monoclinic Ca5 Nb6 (space group C2/m) by ML-r2SCAN => K/G 2.16
Sc3P2Te (space group P-3m1) by ML-r2SCAN+rVV10 => K/G 1.46
orthorhombic Al2 Co1 Nd2 Si3 (space group Pban) by ML-r2SCAN => K/G 1.39
monoclinic Ba8 Ga2 Zn1 (space group C2/m) by ML-r2SCAN => K/G 1.75
orthorhombic Ca6 Co15 P9 Pr3 Sb2 (space group Pnma) by ML-r2SCAN => K/G 1.51
orthorhombic Al1 O4 Se1 (space group Cmcm) by ML-r2SCAN+U => K/G 1.62
monoclinic Ca5 In6 Ni1 Pd4 Rh4 (space group Cm) by ML-r2SCAN => K/G 2.74
hexagonal Al2 Co1 La6 S14 Sr1 (space group P6_3) by ML-r2SCAN => K/G 2.06
ScCrSiBiAu (space group P4/mbm) by ML-r2SCAN+rVV10 => K/G 2.23
rhombohedral Bi6 O12 Ru1 (space group R-3) by ML-r2SCAN => K/G 3.61
MgRh4Co2In (space group P4/mmm) by ML-r2SCAN => K/G 2.17
orthorhombic Ir3 Pt5 (space group Cmmm) by ML-r2SCAN => K/G 2.85
Ti4Zn3CrCo2 (space group P2/m) by ML-r2SCAN => K/G 2.15
tetragonal Ag1 Au4 Sr5 (space group P4/mmm) by ML-r2SCAN => K/G 2.29
monoclinic Ag1 Ba2 Nb4 Pd3 (space group C2/c) by ML-r2SCAN => K/G 3.12
ScAgZnAl (space group F-43m) by ML-r2SCAN => K/G 2.43
hexagonal Ge1 In4 N3 (space group P6_3/mmc) by ML-r2SCAN => K/G 2.15
monoclinic Al3 C3 Mo2 Si9 Ti6 V4 (space group C2/c) by ML-r2SCAN => K/G 1.36
monoclinic N1 Nb1 O1 (space group P2_1/c) by ML-r2SCAN => K/G 2.17
tetragonal Au1 Nb1 Ti2 (space group P4_2/mmc) by ML-r2SCAN => K/G 1.98
triclinic C3 F6 O1 Sn1 (space group P-1) by ML-r2SCAN+rVV10 => K/G 1.98
hexagonal Ba1 Fe6 Si4 (space group P-6m2) by ML-r2SCAN => K/G 1.58
triclinic Mg1 O12 Pd2 Pr2 Sc2 Zn1 (space group P-1) by ML-r2SCAN => K/G 2.23
LaRh5As2 (space group Immm) by ML-r2SCAN => K/G 2.69